Values estimated by a neural network for known or invented materials:

formula & space group & functional & centroid of the phonon DOS [cm⁻¹] \\
\hline
KSbS2 & P-6m2 & ML-r2SCAN+rVV10 & 153 \\
TlMo₂BiO₈ & C2/c, no. 15 & ML-r2SCAN meta-GGA & 336 \\
SrFeAsO₅ & C2/c, no. 15 & ML-r2SCAN+U & 368 \\
Gd₂SrNiO₆ & R3̄, no. 148 & ML-r2SCAN+U & 317 \\
Be₅Al₂S₈ & I4̄m2, no. 119 & ML-r2SCAN meta-GGA & 357 \\
Ca2SnO3 & Pnma & ML-r2SCAN meta-GGA & 283 \\
BaHfV2O8 & P-3 & ML-r2SCAN meta-GGA & 372 \\
RhAlCrO6 & P42nm & ML-r2SCAN meta-GGA & 435 \\
ScPSe2S2 & C2/m & ML-r2SCAN+rVV10 & 229 \\
Na₃K₂BrF₆ & R3̄c, no. 167 & ML-r2SCAN meta-GGA & 197 \\
ordered BiTeBr₀.₁₂₅Cl₀.₈₇₅ & P1̄, no. 2 & ML-r2SCAN+rVV10 & 101 \\
BaSi(AsO₄)₂ & P4̄2m, no. 111 & ML-r2SCAN meta-GGA & 437 \\
MnCr2 & Immm & ML-r2SCAN meta-GGA & 199 \\
Cs₂KMoF₆ & Fm3̄m, no. 225 & ML-r2SCAN+U & 191 \\
ZnGe₂F₆ & P2₁/c, no. 14 & ML-r2SCAN+U & 245 \\
Ba3CuZn3 & Imm2 & ML-r2SCAN meta-GGA & 88 \\
Zn₄Cr₂₄Ga₃Ge & Fmm2, no. 42 & ML-r2SCAN meta-GGA & 197 \\
BaCa₂Te₂O₇ & Imm2, no. 44 & ML-r2SCAN meta-GGA & 292 \\
CsMg₄(BO₃)₃ & P2/c, no. 13 & ML-r2SCAN meta-GGA & 508 \\
ZnMnSeS & R3m, no. 160 & ML-r2SCAN meta-GGA & 178 \\
Ge2AlTe4 & C2/m & ML-r2SCAN+rVV10 & 121 \\
YTa₃SiB₂ & Amm2, no. 38 & ML-r2SCAN meta-GGA & 286 \\
K₂NiO₂ & Immm, no. 71 & ML-r2SCAN+U & 260 \\
NiF₂ & Fm3̄m, no. 225 & ML-r2SCAN+U & 293 \\